ML estimates.

Rb4Mg3MnF12 (space group Im-3m, No. 229) (at T = 300 K) was studied in ML-r²SCAN+U, where its lattice thermal conductivity without isotope scattering equals 3.23 W/m·K.
Ti(CO3)2 (space group P2_1/c, No. 14) (at T = 300 K) was studied in ML-DFT-r2SCAN, where its lattice thermal conductivity without isotope scattering equals 2.30 W/m·K.
Within ML-DFT-r2SCAN, RbAlSi3S8 (space group P-1) (at 300 K) is found to have a lattice thermal conductivity without isotope scattering of 0.75 W/m·K.
Within ML-DFT-r2SCAN, LaAlB8TeO7 (space group P312) is found to have a κL (avg., isotopically pure, 300 K, r2SCAN-BTE) of 10.0 W/m·K.
Within ML-DFT-r2SCAN, Ba2NiUO6 (space group P2_1/c, No. 14) is found to have a κL (avg., isotopically pure, 300 K, r2SCAN-BTE) of 2.63 W/m·K.
Within ML-DFT-r2SCAN, Rb8FeSb7S16 (space group C2) (at 300 K) is found to have a lattice thermal conductivity without isotope scattering of 0.34 W/m·K.
Within ML-r²SCAN+rVV10, SrGdCuSe3 (space group Cmcm) (at 300 K) is found to have a lattice thermal conductivity without isotope scattering of 1.82 W/m·K.
LaCuMgSe3 (space group P2_1/m, No. 11) was studied in ML-DFT-r2SCAN, where its κL (avg., isotopically pure, 300 K, r2SCAN-BTE) equals 1.75 W/m·K.
Within ML-DFT-r2SCAN, VO(PO4) (space group Pnma) (at 300 K) is found to have a lattice thermal conductivity without isotope scattering of 4.8 W/m·K.
Li3TlF6 (space group P21/c) (at 300 K) was studied in ML-DFT-r2SCAN, where its lattice thermal conductivity without isotope scattering equals 1.19 W/m·K.
BaSrSi3Sn4Ge15 (space group P-1, No. 2) (at T = 300 K) was studied in ML-DFT-r2SCAN, where its lattice thermal conductivity without isotope scattering equals 3.10 W/m·K.
Within ML-r²SCAN+U, Li2ZnF6 (space group Pnnm, No. 58) (at T = 300 K) is found to have a lattice thermal conductivity without isotope scattering of 2.24 W/m·K.
Cs3Bi2NbTa2O12 (space group Cc, No. 9) (temperature: 300) was studied in ML-DFT-r2SCAN, where its κL (avg., isotopically pure, 300 K, r2SCAN-BTE) equals 1.05 W/m·K.
Within ML-DFT-r2SCAN, Pb2Mn3O8 (space group R-3m, No. 166) (at T = 300 K) is found to have a lattice thermal conductivity without isotope scattering of 6.9 W/m·K.
Within ML-r²SCAN+U+rVV10, AgMnCl3 (space group Pnma, No. 62) (at T = 300 K) is found to have a lattice thermal conductivity without isotope scattering of 0.77 W/m·K.
Within ML-DFT-r2SCAN, ZnH4C4O4 (space group Ibca, No. 73) (at T = 300 K) is found to have a lattice thermal conductivity without isotope scattering of 1.48 W/m·K.
Within ML-DFT-r2SCAN, Na7AuSi4O12 (space group P1) (temperature: 300) is found to have a κL (avg., isotopically pure, 300 K, r2SCAN-BTE) of 1.55 W/m·K.
Ti3SnAs8H2O24F6 (space group P-1) (at 300 K) was studied in ML-r²SCAN+rVV10, where its lattice thermal conductivity without isotope scattering equals 1.96 W/m·K.
SrCa2Sn3Te3O18 (space group P312, No. 149) (temperature: 300) was studied in ML-DFT-r2SCAN, where its κL (avg., isotopically pure, 300 K, r2SCAN-BTE) equals 6.3 W/m·K.
Within ML-DFT-r2SCAN, Ba2Cu3O5 (space group Cmmm, No. 65) (at T = 300 K) is found to have a lattice thermal conductivity without isotope scattering of 5.2 W/m·K.
ordered Hg0.25Zn0.75S (space group Pmn2_1, No. 31) (temperature: 300) was studied in ML-r²SCAN+rVV10, where its κL (avg., isotopically pure, 300 K, r2SCAN-BTE) equals 4.3 W/m·K.
Within ML-r²SCAN+rVV10, RbNaCoMnSe3 (space group C2/m, No. 12) (at T = 300 K) is found to have a lattice thermal conductivity without isotope scattering of 0.96 W/m·K.
YMoN3 (space group P2_1/m, No. 11) (temperature: 300) was studied in ML-r²SCAN+rVV10, where its κL (avg., isotopically pure, 300 K, r2SCAN-BTE) equals 11.8 W/m·K.
Within ML-DFT-r2SCAN, MgTiRhAl (space group F-43m, No. 216) (at T = 300 K) is found to have a lattice thermal conductivity without isotope scattering of 12.5 W/m·K.